Machine-learning estimates for materials that may not exist (not first-principles results).

trigonal YbCeInGaCu8 (P3m1, no. 156) by ML-r2SCAN meta-GGA => interband contribution to ε2 at 1.5 eV 26.9
monoclinic CoHf4S8 (C2/m, no. 12) by ML-r2SCAN meta-GGA => interband contribution to ε2 at 1.5 eV 2.60
LaY3Au2 (I-4) by ML-r2SCAN meta-GGA => interband contribution to ε2 at 1.5 eV 25.5
cubic LiCoNi2 (Fm-3m, no. 225) by ML-r2SCAN meta-GGA => interband contribution to ε2 at 1.5 eV 26.6
orthorhombic NbAuZnBa (Pmmm, no. 47) by ML-r2SCAN meta-GGA => interband contribution to ε2 at 1.5 eV 17.6
tetragonal LaScCuGe2 (I-4m2, no. 119) by ML-r2SCAN meta-GGA => interband contribution to ε2 at 1.5 eV 18.3
monoclinic Sc6CrSe2As3 (C2/m, no. 12) by ML-r2SCAN meta-GGA => interband contribution to ε2 at 1.5 eV 12.6
orthorhombic Sc6Ni2Pd (Immm, no. 71) by ML-r2SCAN meta-GGA => interband contribution to ε2 at 1.5 eV 26.5
tetragonal Sb4AuZn3 (P4/mmm, no. 123) by ML-r2SCAN meta-GGA => interband contribution to ε2 at 1.5 eV 20.2
triclinic Ta5Pt (P-1, no. 2) by ML-r2SCAN meta-GGA => interband contribution to ε2 at 1.5 eV 35.6
orthorhombic LaCCu (Pnma, no. 62) by ML-r2SCAN meta-GGA => interband contribution to ε2 at 1.5 eV 16.6
tetragonal MoPd4Pt4 (I4/mmm, no. 139) by ML-r2SCAN meta-GGA => interband contribution to ε2 at 1.5 eV 55.7
trigonal RbZn2Cl6 (P-31m, no. 162) by ML-r2SCAN meta-GGA => interband contribution to ε2 at 1.5 eV 0.375
orthorhombic Ca2Pd5Pt5 (Pmmm, no. 47) by ML-r2SCAN meta-GGA => interband contribution to ε2 at 1.5 eV 29.3
rhombohedral Ca6Y2In9Sn4 (R-3m, no. 166) by ML-r2SCAN meta-GGA => interband contribution to ε2 at 1.5 eV 28.9
Mg4PdY2 (Cmmm) by ML-r2SCAN meta-GGA => interband contribution to ε2 at 1.5 eV 21.6